# Output of a DFT surrogate

We ran ML-DFT-r2SCAN on Ni2In4Sc3B2N2O3 [P-6, No. 174] and found that its width of the hyperbolic region is 0.42 eV. We ran ML-DFT-r2SCAN on ZnPtYGe2 [I-4m2, No. 119] and found that its width of the hyperbolic region is 0.00 eV. We ran ML-DFT-r2SCAN on Ru2Sn3Be6Ho3N2 [P1, No. 1] and found that its width of the hyperbolic region is 0.00 eV. We ran ML-DFT-r2SCAN on Tl6Sc3Hf3As4P8 [Imm2, No. 44] and found that its width of the hyperbolic region is 0.08 eV. We ran ML-DFT-r2SCAN on CoThSi3 [I4mm, No. 107] and found that its width of the hyperbolic region is 0.00 eV. We ran ML-DFT-r2SCAN on Ru3Sc3SiAs2 [P-62m, No. 189] and found that its width of the hyperbolic region is 0.85 eV. We ran ML-DFT-r2SCAN on La3Ge5 [P-62c, No. 190] and found that its width of the hyperbolic region is 0.00 eV. When Os2IrCoGa4 [I4/mmm, No. 139] is calculated with ML-DFT-r2SCAN, the width of the hyperbolic region is 0.00 eV. We ran ML-DFT-r2SCAN on Pt6NbMg [P4/mmm, No. 123] and found that its width of the hyperbolic region is 0.00 eV. When Sr2CuZn3 [Imm2] is calculated with ML-DFT-r2SCAN, the width of the hyperbolic region is 0.00 eV. When Y8ScPd7 [P21] is calculated with ML-r²SCAN+rVV10, the width of the hyperbolic region is 0.00 eV. When Ag2Te3 [Immm] is calculated with ML-r²SCAN+rVV10, the width of the hyperbolic region is 0.70 eV. When In4Mg2Sc3 [C2/m, No. 12] is calculated with ML-DFT-r2SCAN, the width of the hyperbolic region is 0.00 eV. When La6Ni2Rh [Immm] is calculated with ML-DFT-r2SCAN, the width of the hyperbolic region is 0.00 eV. We ran ML-DFT-r2SCAN on Zn3Fe2La2 [C2/m, No. 12] and found that its width of the hyperbolic region is 0.00 eV. When NbAlPd2 [P4/mmm] is calculated with ML-DFT-r2SCAN, the width of the hyperbolic region is 0.00 eV. When PtTeSe4 [C2/m] is calculated with ML-r²SCAN+rVV10, the width of the hyperbolic region is 0.00 eV. When In2Pd8Zn [P4/mmm] is calculated with ML-DFT-r2SCAN, the width of the hyperbolic region is 0.00 eV. When InTaTi2 [P4/mmm, No. 123] is calculated with ML-DFT-r2SCAN, the width of the hyperbolic region is 0.00 eV. When Ga2Zr5Au5 [R-3m, No. 166] is calculated with ML-DFT-r2SCAN, the width of the hyperbolic region is 0.00 eV. When Ca8MnU2 [P4/mmm, No. 123] is calculated with ML-DFT-r2SCAN, the width of the hyperbolic region is 0.00 eV. When GaYNi [P21/m, No. 11] is calculated with ML-DFT-r2SCAN, the width of the hyperbolic region is 0.00 eV. When YRh3Cu2 [P6/mmm] is calculated with ML-DFT-r2SCAN, the width of the hyperbolic region is 0.00 eV. We ran ML-DFT-r2SCAN on Zn4CuPa8 [I4/m, No. 87] and found that its width of the hyperbolic region is 0.00 eV.